monoclinic K2La2ZrSe6 (C2/m, No. 12)
functional: ML-HSE06 hybrid DFT
predicted smallest same-k valence-to-conduction gap with SOC: 2.6 eV

orthorhombic Ag3As3Se2S2 (Pnma, No. 62)
functional: ML-GW (G₀W₀@HSE06)
predicted smallest same-k valence-to-conduction gap with SOC: 1.7 eV

orthorhombic Na2MgPo2 (Ibam, No. 72)
functional: ML-HSE06 hybrid DFT
predicted smallest same-k valence-to-conduction gap with SOC: 1.2 eV

hexagonal Ba3AsBO3 (P63/mmc, No. 194)
functional: ML-GW (G₀W₀@r²SCAN)
predicted smallest same-k valence-to-conduction gap with SOC: 2.9 eV

monoclinic CaLiNdSe3 (P21/m, No. 11)
functional: ML-r²SCAN+rVV10
remark: 4f levels left out
predicted smallest same-k valence-to-conduction gap with SOC: 1.6 eV

triclinic Rb4Li3PtI4Br5 (P-1, No. 2)
functional: ML-r²SCAN+rVV10
predicted smallest same-k valence-to-conduction gap with SOC: 1.8 eV

monoclinic PrAl3TlSbBr18 (C2/c, No. 15)
functional: ML-HSE06 hybrid DFT
remark: 4f levels left out
predicted smallest same-k valence-to-conduction gap with SOC: 3.4 eV

monoclinic BaScGaAg10Se9 (P21/c, No. 14)
functional: ML-GW (G₀W₀@r²SCAN)
predicted smallest same-k valence-to-conduction gap with SOC: 1.2 eV

WO2Cl2 (Cmcm)
functional: ML-GW (G₀W₀@r²SCAN)
predicted smallest same-k valence-to-conduction gap with SOC: 4.1 eV

BaCa2As2 (I4/mmm)
functional: ML-HSE06 hybrid DFT
predicted smallest same-k valence-to-conduction gap with SOC: 1.8 eV

trigonal Rb2TiTe3 (P-3c1, No. 165)
functional: ML-HSE06 hybrid DFT
predicted smallest same-k valence-to-conduction gap with SOC: 0.8 eV

rhombohedral GaGe6As3S12 (R-3m, No. 166)
functional: ML-HSE06 hybrid DFT
predicted smallest same-k valence-to-conduction gap with SOC: 1.1 eV

TlLiSnBr4 (Imma)
functional: ML-r²SCAN+rVV10
predicted smallest same-k valence-to-conduction gap with SOC: 2.5 eV

Rb3DyIn2O6 (C2/m)
functional: ML-r2SCAN meta-GGA
remark: 4f levels left out
predicted smallest same-k valence-to-conduction gap with SOC: 3.1 eV

orthorhombic CaBiAlO4 (Cmcm, No. 63)
functional: ML-HSE06 hybrid DFT
predicted smallest same-k valence-to-conduction gap with SOC: 2.7 eV

triclinic C6H20N6O8Pt (P-1, No. 2)
functional: ML-r²SCAN+rVV10
predicted smallest same-k valence-to-conduction gap with SOC: 3.4 eV

monoclinic Cs3LaU2N6 (C2/m, No. 12)
functional: ML-HSE06 hybrid DFT
predicted smallest same-k valence-to-conduction gap with SOC: 2.0 eV

NbOFBrCl (P-1)
functional: ML-r²SCAN+rVV10
predicted smallest same-k valence-to-conduction gap with SOC: 2.5 eV

C4H2BrIN2 (Pnma)
functional: ML-HSE06 hybrid DFT
predicted smallest same-k valence-to-conduction gap with SOC: 3.9 eV

monoclinic LuSbO3 (C2/c, No. 15)
functional: ML-r2SCAN meta-GGA
predicted smallest same-k valence-to-conduction gap with SOC: 3.4 eV

monoclinic K2SrI4 (C2/m, No. 12)
functional: ML-r²SCAN+rVV10
predicted smallest same-k valence-to-conduction gap with SOC: 4.1 eV

triclinic NbTlVBrF8 (P-1, No. 2)
functional: ML-HSE06 hybrid DFT
predicted smallest same-k valence-to-conduction gap with SOC: 2.9 eV

rhombohedral Li6TeO6 (R-3, No. 148)
functional: ML-HSE06 hybrid DFT
predicted smallest same-k valence-to-conduction gap with SOC: 5.4 eV

monoclinic Na3LaBi2Se6 (C2/m, No. 12)
functional: ML-r²SCAN+rVV10
predicted smallest same-k valence-to-conduction gap with SOC: 1.8 eV